Rough figures, taken from calculations and perturbed at random.

Result for W migration by the interstitial mechanism in HfSiO4 (I41/amd, zircon-type, charge +6), approximate r2SCAN meta-GGA level, barrier to migration in the [0 0 1] direction: 1.4 eV.
For Mg on In's site next to a vacancy of In in bixbyite In2O3 (Ia-3) (remark: the host may rearrange around Mg_In–v_In(+1)), the transition level ε(+1/0) measured from the VBM expected from approximate PBE0 is about 1.2 eV.
In the approximate r²SCAN (VASP, relaxed) description of sample 1 of silicon contacted by amorphous Co0.50Si0.50 with the Si atom at site 2 of plane 1 (adjacent to 3 Co and 4 Si) replaced by Ga, the energy of segregation from the bulk is about -0.5 eV.
In the case of C2/m Lu2Si2O7 (110) covered by C2/m As2Te3 (201), the valence band lineup (As2Te3 measured from Lu2Si2O7) from approximate r²SCAN+rVV10 with HSE06 band edges is 3.11 eV.
In this work, the grain boundary segregation free energy for Re in the Ti matrix (T = 750 K) at the approximate r2SCAN meta-GGA level is about -0.87 eV.
At the approximate r2SCAN meta-GGA level, the solute segregation energy ΔE_seg referenced to a bulk-like site in Si for Pb_Ge or Pb_Si at the Ge/Si(001) interface (at a coverage of 1.69 × 10¹⁴ atoms cm⁻²) is about -0.1 eV.
In the case of Mg_Al-N_O in rhombohedral lanthanum aluminium oxide (R-3c), the transition level ε(+4/+3) measured from the VBM from approximate HSE06 hybrid DFT is about 0.4 eV.
Method: approximate r2SCAN meta-GGA; property: solute segregation energy ΔE_seg referenced to a bulk-like site in Si; structure: As in place of Ge or Si at the interface of Si0.75Ge0.25 on Si(110) (1.19×10¹⁴ per cm²) (remark: the alloy is an ordered stand-in); value: 0.05 eV.
For Sc migration by the vacancy mechanism in YOF (R-3m, rhombohedral, on Y's site, paired with a vacancy of Y, charge -3), the barrier to migration along the (0 0 1) plane at the approximate r2SCAN meta-GGA level of theory is 3.2 eV.
The approximate HSE06+SOC number for the valence band lineup (GaP measured from Al0.125Ga0.875P0.875Sb0.125) of GaP/Al0.125Ga0.875P0.875Sb0.125 on a (001) GaP substrate is -0.40 eV.
The approximate HSE06 hybrid DFT prediction for the binding energy Eb (neutral defects, > 0 is attractive) of Sr_La-Y_La in A-lanthanum sesquioxide is about -0.22 eV.
Q: What is the approximate HSE06 hybrid DFT relative energy (substituting for Ga in atomic layer 3 of GaAs, vs. main interface site) for Ge_Ga or Ge_In at the In0.25Ga0.75As/GaAs(001) interface (at a coverage of 1.56 × 10¹⁴ atoms cm⁻²)? A: 0.00 eV.
For the p-SBH for the MnSi/Si (110) interface, with Pt segregation (remark: this method failed its lab check), the approximate r²SCAN with HSE06 band edges value is 0.73 eV.
Method: approximate r2SCAN meta-GGA; property: metastable transition level ε(-1/-2) measured from the VBM; structure: Zr on Ga's site next to a vacancy of Ga in beta-Ga2O3 (C2/m) (remark: Zr_Ga–v_Ga can rearrange into a lower defect); value: about 0.77 eV.
For reference, the approximate r²SCAN+rVV10 with HSE06 band edges conduction band lineup (BiOI measured from In2Se3-oct) for the BiOI/In2Se3-oct vdW heterojunction is about 1.08 eV.
We report the approximate r²SCAN with HSE06 band edges p-SBH for the NiGe/AlSb (001) interface (remark: this method failed a lab check: a barrier's change between two contacts on one III–V crystal; this method failed a lab check: a barrier's change between two nitrides or other such compounds on Si or Ge) as about 0.31 eV.
